These calculated values have been blurred a little, so none is exact

According to approximate hybrid DFT (HSE06), a F<sub>O</sub>-Nb<sub>Zr</sub> pair in baddeleyite (zirconium oxide) has a (2+/+) thermodynamic transition level above the valence band edge of 3.82 eV.